Approximate values from a learned model for real and hypothetical materials (not first-principles results):

When SrCaTiGeO6 [Pc] is calculated with ML-DFT-r2SCAN, the compression modulus is 191 GPa.